Output of a DFT surrogate.

[ML-r2SCAN+rVV10] glassy Ga0.5Si0.41Zr0.09O1.75 (remark: a learned potential made the glass): density = 3.75 g/cm^3
[ML-r2SCAN+rVV10] amorphous Zr26As34Se40 (remark: a learned potential made the glass): density = 5.14 g/cm^3
[ML-r2SCAN meta-GGA] amorphous Co53Nb18Ni20Si9 (remark: a learned potential made the glass): density = 8.57 g/cm^3
[ML-r2SCAN meta-GGA] melt-quenched amorphous Fe8Mg6Sc5W81 (remark: a learned potential made the glass): density = 15.75 g/cm^3
[ML-r2SCAN+rVV10] glassy Si0.48Al0.45P0.07OxNy (N/(N+O) = 0.46) (remark: a learned potential made the glass): density = 2.94 g/cm^3
[ML-r2SCAN+rVV10] glassy Nb24S62Se5Sn9 (remark: a learned potential made the glass): density = 3.88 g/cm^3
[ML-r2SCAN+rVV10] glassy Si0.95Zr0.03Ba0.02O1.98 (remark: a learned potential made the glass): density = 2.36 g/cm^3
[ML-r2SCAN+rVV10] glassy As16Fe20Ge42Te22 (remark: a learned potential made the glass): density = 5.63 g/cm^3